Machine-learning estimates, not calculations

I4/mmm NbGa3 (112)/Fm-3m LaTe (100) stack
functional: estimated r2SCAN+rVV10
work of separation: 1.5 J/m²

Hf (0001) on a Pb-terminated tetragonal perovskite-type PbTiO3 (100) substrate
functional: estimated r2SCAN+rVV10
remark: this method failed a lab check: a work of adhesion's change between two substrates
work of separation: 1.8 J/m²

P63/mmc Co(10-11) on Fm-3m Pd(111)
functional: estimated r2SCAN+rVV10
work of separation: 4 J/m²

Fd-3m YIr2 (100)/C2/c NdNbO4 (010) stack
functional: estimated r2SCAN+rVV10
remark: this method failed a lab check: work of separation
work of separation: 1.8 J/m²

Pm-3m TaIr3(110) on R-3m Ba3P2O8(0001)
functional: estimated r2SCAN+rVV10
remark: this method failed a lab check: work of separation
work of separation: 0.9 J/m²

Co (0001) on a TiSi2 (001) (C49 type) substrate
functional: estimated r2SCAN+rVV10
remark: this method has passed no lab check, and failed one on pairs that react
work of separation: 4 J/m²

P4/nmm BaHBr (001)/Pm-3m Ca3PN (110) stack
functional: estimated r2SCAN+rVV10
work of separation: 0.3 J/m²

R-3m Sb (01-15)/Fm-3m NaH (100) stack
functional: estimated r2SCAN+rVV10
remark: this method failed a lab check: work of separation
work of separation: 0.3 J/m²

I4_1md TaP (001)/Pnnm CuSe2 (010) stack
functional: estimated r2SCAN+rVV10
work of separation: 3.3 J/m²

P6/mmm SrPd5(10-10) on P63/mmc Cd(0001)
functional: estimated r2SCAN+rVV10
work of separation: 2.8 J/m²

P63/mmc NiSb(10-11) on R-3m As(0001)
functional: estimated r2SCAN+rVV10
work of separation: 1.2 J/m²

P4/mmm MnIr (112)/Pm-3m HoMg (100) stack
functional: estimated r2SCAN+rVV10
work of separation: 3.6 J/m²